Within ML-r²SCAN, Zn9Sr2Ca (R-3m, rhombohedral) is found to have an imaginary dielectric function ε2(633 nm) of 14.

Within ML-r²SCAN, CoZn2Si (Cmcm) is found to have an imaginary dielectric function ε2(633 nm) of 21.

Sc4GeSb2S (P2/m) was studied in ML-r²SCAN, where its imaginary dielectric function ε2(633 nm) equals 14.

ZrSc8N6 (R-3, rhombohedral) was studied in ML-r²SCAN, where its imaginary dielectric function ε2(633 nm) equals 8.

IrBa4S (C2/m, monoclinic) was studied in ML-r2SCAN+rVV10, where its imaginary dielectric function ε2(633 nm) equals 5.

YLa2SrO4 (P2/m, monoclinic) was studied in ML-r²SCAN, where its imaginary dielectric function ε2(633 nm) equals 3.

Au2Cu5Ga5MgHf (P-6m2, hexagonal) was studied in ML-r²SCAN, where its imaginary dielectric function ε2(633 nm) equals 26.

CaTa3Al3Ga3Pt20 (P4/mmm) was studied in ML-r²SCAN, where its imaginary dielectric function ε2(633 nm) equals 33.

ZrPb2N2 (P-3m1, trigonal) was studied in ML-r2SCAN+rVV10, where its imaginary dielectric function ε2(633 nm) equals 9.

Zn3NiFe2 (P63/mmc, hexagonal) was studied in ML-r²SCAN, where its imaginary dielectric function ε2(633 nm) equals 19.

FeAl2Ge (I4mm) was studied in ML-r²SCAN, where its imaginary dielectric function ε2(633 nm) equals 28.

BiNi3N (Cmcm, orthorhombic) was studied in ML-r2SCAN+rVV10, where its imaginary dielectric function ε2(633 nm) equals 18.

Mo13Zn3 (P-1, triclinic) was studied in ML-r²SCAN, where its imaginary dielectric function ε2(633 nm) equals 34.

Within ML-r²SCAN, Sr2Pt (Pnma) is found to have an imaginary dielectric function ε2(633 nm) of 11.

Within ML-r²SCAN, CuZn3Rh4 (C2/m, monoclinic) is found to have an imaginary dielectric function ε2(633 nm) of 17.

Bi7Sn6La2Sr3 (Cmcm, orthorhombic) was studied in ML-r2SCAN+rVV10, where its imaginary dielectric function ε2(633 nm) equals 24.